Estimated by a model fitted to DFT

{"formula": "CaNb₂O₄(100) (Pbcm)/gallium arsenide (110) (F4̄3m)", "xc": "ML-predicted r2SCAN+rVV10", "interfacial work of separation [J/m^2]": 0.96}
{"formula": "Fm-3m RbF(100) on P21/m HfS3(001)", "xc": "ML-predicted r2SCAN+rVV10", "interfacial work of separation [J/m^2]": 0.23}
{"formula": "PaAs(100) (Fm3̄m)/zirconia(100) (P4₂/nmc)", "xc": "ML-predicted r2SCAN+rVV10", "remark": "this method failed a lab check: work of separation", "interfacial work of separation [J/m^2]": 1.32}
{"formula": "bismuth telluride (0001) (R3̄m)/copper cadmium germanium sulfide (010) (Pmn2₁)", "xc": "ML-predicted r2SCAN+rVV10", "interfacial work of separation [J/m^2]": 0.27}
{"formula": "indium(101) on top of Si-ended ruthenium monosilicide (111) (caesium chloride structure)", "xc": "ML-predicted r2SCAN+rVV10", "remark": "this method has passed no lab check, and failed one on pairs that react", "interfacial work of separation [J/m^2]": 1.6}
{"formula": "Pc Ag2ZnSiS4(010) on P4/nmm PrOI(001)", "xc": "ML-predicted r2SCAN+rVV10", "interfacial work of separation [J/m^2]": 0.25}
{"formula": "I-4 Ti3Ge(110) on Pm-3n Mo3Ga(100)", "xc": "ML-predicted r2SCAN+rVV10", "interfacial work of separation [J/m^2]": 4.32}
{"formula": "platinum(100) (Fm3̄m)/AlInN₂(110) (Pmc2₁) [wurtzite (10-10)]", "xc": "ML-predicted r2SCAN+rVV10", "remark": "this method failed a lab check: work of separation", "interfacial work of separation [J/m^2]": 2.91}
{"formula": "scandium arsenide (100) (Fm3̄m)/tungsten carbide (101̄1) (P6̄m2)", "xc": "ML-predicted r2SCAN+rVV10", "interfacial work of separation [J/m^2]": 3.01}
{"formula": "scandium(0001) on top of hafnium germanate (112) (scheelite structure)", "xc": "ML-predicted r2SCAN+rVV10", "remark": "this method failed a lab check: a work of adhesion's change between two substrates", "interfacial work of separation [J/m^2]": 3.55}
{"formula": "zirconium nitride (100) (Fm3̄m)/Y₃TaO₇(010) (C222₁)", "xc": "ML-predicted r2SCAN+rVV10", "remark": "this method failed a lab check: work of separation", "interfacial work of separation [J/m^2]": 1.17}
{"formula": "lithium(110) (Im3̄m)/scandium fluoride (110) (Pm3̄m)", "xc": "ML-predicted r2SCAN+rVV10", "remark": "this method failed a lab check: work of separation", "interfacial work of separation [J/m^2]": 0.97}
{"formula": "aluminum diboride (0001) (P6/mmm)/yttrium hexaboride (111) (Pm3̄m)", "xc": "ML-predicted r2SCAN+rVV10", "interfacial work of separation [J/m^2]": 3.06}
{"formula": "I4/mmm Ca4Sb2O(001) on Fm-3m CaO(100)", "xc": "ML-predicted r2SCAN+rVV10", "interfacial work of separation [J/m^2]": 0.72}
{"formula": "niobium nitride (100) (Fm3̄m)/strontium selenide (100) (Fm3̄m)", "xc": "ML-predicted r2SCAN+rVV10", "remark": "this method failed a lab check: work of separation", "interfacial work of separation [J/m^2]": 0.72}
{"formula": "hafnium dodecaboride (100) (Fm3̄m)/zirconium nitride (100) (Fm3̄m)", "xc": "ML-predicted r2SCAN+rVV10", "interfacial work of separation [J/m^2]": 2.93}
{"formula": "scandium monosilicide (010) (Cmcm)/niobium monoboride (001) (Cmcm)", "xc": "ML-predicted r2SCAN+rVV10", "interfacial work of separation [J/m^2]": 2.61}
{"formula": "pentatungsten trisilicide (100) (I4/mcm)/ScNi₂(100) (Fd3̄m)", "xc": "ML-predicted r2SCAN+rVV10", "interfacial work of separation [J/m^2]": 3.55}
{"formula": "CuPd(110) on top of titanium monoboride (101) (FeB structure)", "xc": "ML-predicted r2SCAN+rVV10", "remark": "this method has passed no lab check, and failed one on pairs that react", "interfacial work of separation [J/m^2]": 3.66}
{"formula": "strontium indate (101) (Pnma)/cadmium sulfide (112̄0) (P6₃mc)", "xc": "ML-predicted r2SCAN+rVV10", "interfacial work of separation [J/m^2]": 0.58}
{"formula": "cadmium(0001) (P6₃/mmc)/Ir₂Si(001) (Pnma)", "xc": "ML-predicted r2SCAN+rVV10", "interfacial work of separation [J/m^2]": 2.3}
{"formula": "YGe₃(010) (Cmcm)/Cu₃Al(001) (Pmmn)", "xc": "ML-predicted r2SCAN+rVV10", "interfacial work of separation [J/m^2]": 2.69}
{"formula": "tungsten disilicide (110) (I4/mmm)/strontium pyroniobate (010) (Cmc2₁)", "xc": "ML-predicted r2SCAN+rVV10", "remark": "this method failed a lab check: work of separation", "interfacial work of separation [J/m^2]": 1.06}
{"formula": "K₂PtS₂(011) (Immm)/copper indium diselenide (110) (I4̄2d)", "xc": "ML-predicted r2SCAN+rVV10", "interfacial work of separation [J/m^2]": 0.49}
{"formula": "LaPb₃(110) (Pm3̄m)/LaZn₅(101̄0) (P6/mmm)", "xc": "ML-predicted r2SCAN+rVV10", "interfacial work of separation [J/m^2]": 1.83}
{"formula": "Pm-3m PrMg(110) on R-3m Ba3V2O8(0001)", "xc": "ML-predicted r2SCAN+rVV10", "remark": "this method failed a lab check: work of separation", "interfacial work of separation [J/m^2]": 0.61}
{"formula": "tin telluride (110) (Fm3̄m)/ScPtSb(110) (F4̄3m)", "xc": "ML-predicted r2SCAN+rVV10", "interfacial work of separation [J/m^2]": 1.45}
{"formula": "lanthanum(111) on top of sodium fluoride (110) (rock salt structure)", "xc": "ML-predicted r2SCAN+rVV10", "remark": "this method failed a lab check: a work of adhesion's change between two substrates", "interfacial work of separation [J/m^2]": 0.79}
{"formula": "potassium bismuthide (0001) (P6₃/mmc)/potassium antimonide (0001) (P6₃/mmc)", "xc": "ML-predicted r2SCAN+rVV10", "interfacial work of separation [J/m^2]": 0.51}
{"formula": "tin monoxide (001) (P4/nmm)/zinc orthostannate (001) (Imma) [spinel (100)]", "xc": "ML-predicted r2SCAN+rVV10", "interfacial work of separation [J/m^2]": 0.64}
{"formula": "Cmcm ScGe2(001) on Fm-3m La(100)", "xc": "ML-predicted r2SCAN+rVV10", "interfacial work of separation [J/m^2]": 2.44}
{"formula": "F-43m ZnTe(110) on Pmmm KAuO2(010)", "xc": "ML-predicted r2SCAN+rVV10", "interfacial work of separation [J/m^2]": 0.27}